Surrogate-model predictions

| Formula | Functional | Remark | Result |
|---|---|---|---|
| hexagonal Ti3AlC2 (0001)/cubic Co2FeSi (110) interface | ML-estimated r2SCAN+rVV10 | - | work of separation per unit area 4.69 J/m2 |
| P4132 Ta3Al2C(110) on Fm-3m Co2FeAl(110) | ML-estimated r2SCAN+rVV10 | - | work of separation per unit area 3.84 J/m2 |
| polar orthorhombic hafnia-type ZrO2 (100) with a Li (110) overlayer | ML-estimated r2SCAN+rVV10 | this method failed a lab check: a work of adhesion's change between two substrates | interface separation energy 1.57 J/m2 |
| cubic TiRe (100)/tetragonal Gd2BiO2 (103) interface | ML-estimated r2SCAN+rVV10 | - | work of separation per unit area 2.67 J/m2 |
| Fm-3m Ir(100) on P21/m Pt6Si5(001) | ML-estimated r2SCAN+rVV10 | - | work of separation per unit area 5.13 J/m2 |
| I4/mmm HfH2(112) on P21/m Ta2Se3(10-1) | ML-estimated r2SCAN+rVV10 | - | work of separation per unit area 1.3 J/m2 |
| tetragonal Mo5Si3 (101)/orthorhombic PtF4 (100) interface | ML-estimated r2SCAN+rVV10 | this method failed a lab check: work of separation | work of separation per unit area 2.77 J/m2 |
| LaInO3 (010) with a Sn (100) overlayer | ML-estimated r2SCAN+rVV10 | this method failed a lab check: a work of adhesion's change between two substrates | interface separation energy 1.66 J/m2 |
| hexagonal Pt2Si3 (0001)/hexagonal TaSi2 (10-10) interface | ML-estimated r2SCAN+rVV10 | - | work of separation per unit area 3.17 J/m2 |
| Ti-terminated Ti2GaC (0001) with a CuZn (110) overlayer | ML-estimated r2SCAN+rVV10 | this method has passed no lab check, and failed one on pairs that react | interface separation energy 3.96 J/m2 |
| cubic Cs (110)/monoclinic Ir4Si5 (001) interface | ML-estimated r2SCAN+rVV10 | - | work of separation per unit area 1.13 J/m2 |
| cubic Nb (110)/cubic Ca (110) interface | ML-estimated r2SCAN+rVV10 | - | work of separation per unit area 1.75 J/m2 |
| cubic YH2 (111)/rhombohedral Fe2O3 (01-12) interface | ML-estimated r2SCAN+rVV10 | this method failed a lab check: work of separation | work of separation per unit area 1.79 J/m2 |
| Fe(110) on VC(110) (rock salt structure) | ML-estimated r2SCAN+rVV10 | this method has passed no lab check, and failed one on pairs that react | interface separation energy 5.06 J/m2 |
| cubic Ir (111)/tetragonal SrCu2O2 (100) interface | ML-estimated r2SCAN+rVV10 | this method failed a lab check: work of separation | work of separation per unit area 1.98 J/m2 |
| VC (001) with a La (111) overlayer | ML-estimated r2SCAN+rVV10 | this method has passed no lab check, and failed one on pairs that react | interface separation energy 2.49 J/m2 |